ML-DFT (r2SCAN) predicts that amorphous Ti51Sb39Ta10 oxide (remark: a learned potential made the glass) has an E_form of -2.41 eV/atom.

ML-r2SCAN+D3 gives a-Ge–Si–As (33 at.% Ge, 16 at.% Si and 51 at.% As) (remark: a learned potential made the glass) an E_form of -0.11 eV/atom.